Surrogate-model predictions

Au at a substitutional site next to N at a substitutional site in diamond (carbon) was studied in ML-estimated HSE (remark: shallow levels aren't counted), where its (0/+1) CTL above the VBM equals 0.88 eV. C on O's site next to interstitial Fe in alpha-quartz SiO2 (space group P3221) was studied in estimated HSE (remark: shallow levels aren't counted), where its (0/+1) CTL above the VBM equals 3.69 eV. Nb incorporated on the La sublattice next to S incorporated on the O sublattice in hexagonal lanthanum(III) oxide was studied in ML-estimated HSE (remark: shallow levels aren't counted), where its (+2/+4) CTL above the VBM equals 1.82 eV. Within surrogate HSE, C incorporated on the N sublattice next to Ti incorporated on the Si sublattice in sinoite (disilicon dinitride oxide) (remark: shallow levels aren't counted) is found to have a (-2/-1) CTL above the VBM of 5.68 eV. Within ML-HSE, an O vacancy next to vanadium in an interstitial position in anatase (titanium(IV) oxide) (remark: shallow levels aren't counted) is found to have a (+3/+4) CTL above the VBM of 2.8 eV. Within surrogate HSE, Re incorporated on the Si sublattice next to Zr incorporated on the Hf sublattice in zircon-type hafnium(IV) silicate (remark: shallow levels aren't counted) is found to have a (+1/+2) CTL above the VBM of 2.73 eV. Within estimated HSE, Ag incorporated on the Hf sublattice next to F incorporated on the O sublattice in o-hafnium dioxide (space group Pca21, No. 29) (remark: shallow levels aren't counted) is found to have a (+1/+2) CTL above the VBM of 0.34 eV. Within ML-estimated HSE, P on N's site next to Se on N's site in h-BN (space group P63/mmc) (remark: shallow levels aren't counted) is found to have a (-1/+1) CTL above the VBM of 4.32 eV. N incorporated on the O sublattice next to P incorporated on the In sublattice in bixbyite indium sesquioxide was studied in ML-predicted HSE (remark: shallow levels aren't counted), where its (+5/+6) CTL above the VBM equals 0.19 eV. Within surrogate HSE, C incorporated on the Zr sublattice next to Si incorporated on the Zr sublattice in monoclinic zirconium oxide (space group P21/c, No. 14) (remark: shallow levels aren't counted) is found to have a (-2/0) CTL above the VBM of 4.17 eV. Interstitial Cu next to interstitial Na in wurtzite BeO (space group P63mc) was studied in ML-predicted HSE (remark: shallow levels aren't counted), where its (+2/+3) CTL above the VBM equals 2.24 eV. Within ML-estimated HSE, B incorporated on the Si sublattice next to a Si vacancy in β-trisilicon tetranitride (remark: shallow levels aren't counted) is found to have a (-5/-4) CTL above the VBM of 4.08 eV. Within estimated HSE, Y incorporated on the La sublattice next to a La vacancy in rhombohedral lanthanum aluminum oxide (space group R-3c, No. 167) (remark: shallow levels aren't counted) is found to have a (-2/-1) CTL above the VBM of 0.77 eV. Ge incorporated on the Zn sublattice next to a S vacancy in cubic zinc(II) sulfide was studied in ML-HSE (remark: shallow levels aren't counted), where its (+2/+4) CTL above the VBM equals 0.19 eV. Within ML-predicted HSE, La on Ga's site next to interstitial O in wurtzite GaN (space group P63mc) (remark: shallow levels aren't counted) is found to have a (0/+1) CTL above the VBM of 0.5 eV. A single vacancy next to Na in an interstitial position in elemental silicon was studied in estimated HSE (remark: shallow levels aren't counted), where its (-2/-1) CTL above the VBM equals 1 eV. Within ML-HSE, Hf incorporated on the Al sublattice next to Fe in an interstitial position in theta-aluminium oxide (remark: shallow levels aren't counted) is found to have a (0/+1) CTL above the VBM of 5.4 eV. Interstitial O next to interstitial O in wurtzite AlN (space group P63mc) was studied in ML-HSE (remark: shallow levels aren't counted), where its (0/+1) CTL above the VBM equals 0.39 eV. Within surrogate HSE, La on Sc's site next to Mg on Sc's site in cubic Sc2O3 (space group Ia-3) (remark: shallow levels aren't counted) is found to have an acceptor ionization energy (-1/0) of 0.88 eV. Within surrogate HSE, Ga incorporated on the F sublattice next to H in an interstitial position in cubic calcium difluoride (remark: shallow levels aren't counted) is found to have a (+1/+3) CTL above the VBM of 3.86 eV. Within surrogate HSE, Ca incorporated on the Y sublattice next to Cu in an interstitial position in cubic yttrium(III) oxide (space group Ia-3, No. 206) (remark: shallow levels aren't counted) is found to have a (-2/0) CTL above the VBM of 5.11 eV. Within ML-predicted HSE, Sb incorporated on the Si sublattice next to Cu in an interstitial position in zircon-type ZrSiO4 (remark: shallow levels aren't counted) is found to have a (0/+2) CTL above the VBM of 4.14 eV. Within estimated HSE, Na incorporated on the W sublattice next to O incorporated on the Se sublattice in 2H-tungsten(IV) selenide (remark: shallow levels aren't counted) is found to have a (0/+1) CTL above the VBM of 0.02 eV. Pd on Si's site next to interstitial vanadium (V, which isn't a vacancy) in zinc-blende SiGe (space group F-43m) (an ordered alloy) was studied in ML-HSE (remark: shallow levels aren't counted), where its (0/+1) CTL above the VBM equals 0.3 eV. Within ML-estimated HSE, C incorporated on the In sublattice next to Ga incorporated on the P sublattice in indium monophosphide (remark: shallow levels aren't counted) is found to have an acceptor ionization energy (-1/0) of 0.87 eV. Li in an interstitial position next to Mn in an interstitial position in 2H-tungsten(IV) sulfide was studied in ML-predicted HSE (remark: shallow levels aren't counted), where its (+2/+3) CTL above the VBM equals 0.2 eV. Cl incorporated on the C sublattice next to vanadium incorporated on the C sublattice in 4H-carborundum was studied in ML-HSE (remark: shallow levels aren't counted), where its acceptor ionization energy (-1/0) equals 2.89 eV. F incorporated on the O sublattice next to Ti incorporated on the Zr sublattice in monoclinic hafnium zirconate (space group Pc, No. 7) (long-range-ordered alloy) was studied in estimated HSE (remark: shallow levels aren't counted), where its acceptor ionization energy (-1/0) equals 4.89 eV.